formula & symmetry & case & method & remark & result \\
\hline
monoclinic Ta2Eu4Na2K2O13 & C2/c, monoclinic & - & ML-r2SCAN+U & - & valence-band hole effective mass 14 m_e \\
GaAs(110)/Si2N2O(110) junction & - & - & ML-r2SCAN+rVV10 & this method failed a lab check & ideal work of separation (W_sep) 0.9 J m⁻² \\
BeTe(110)/MgAl2O4(110) junction & - & - & ML-r2SCAN+rVV10 & this method failed a lab check & ideal work of separation (W_sep) 1.3 J m⁻² \\
C49-type HfSi2(101) covered by TiN(001) & - & - & ML-r2SCAN+rVV10 & this method failed a lab check & separation work 1.6 J m⁻² \\
monolayer GaTe on a Pb(100) electrode & - & - & ML-r2SCAN+rVV10 & - & ideal work of separation (unrelaxed) 0.3 J m⁻² \\
hexagonal VMn2B6 & P6/mmm, hexagonal & - & ML-r2SCAN meta-GGA & - & electron-phonon resistivity at 300 K 21 micro-ohm cm \\
hexagonal ruthenium metal & P63/mmc, hexagonal & dilute Ta impurity & ML-r2SCAN meta-GGA & - & solution energy relative to the elemental solute -0.7 eV \\
amorphous 32.5Ta2O5·30.1Al2O3·37.4ZrO2 & - & - & ML-r2SCAN+rVV10 & a learned potential made the glass & density (d) 6.0 g/cm^3 \\
rhombohedral AlTaC2 & R-3m, rhombohedral & - & ML-r2SCAN meta-GGA & - & ħω_p 3.1 eV \\
monoclinic Fe3PuSbO10 & P21/c, monoclinic & for T = 300 K & ML-r2SCAN+U & - & κ_lat without phonon-isotope scattering 7 W m⁻¹ K⁻¹ \\
rhombohedral SrNiBi2O6 & R-3, rhombohedral & - & ML-r2SCAN meta-GGA & - & modulus of rigidity 38 GPa \\
triclinic LuSi6Ni3P5 & P-1, triclinic & - & ML-r2SCAN meta-GGA & - & modulus of rigidity 78 GPa \\